Estimates, from a fitted model

The ML-estimated Debye temperature Θ_D of Dy5Li2In4 (#55) is 251 kelvin at ambient temperature. The ML-estimated Debye temperature Θ_D of TmNi2Sb2 is 320 kelvin at ambient temperature.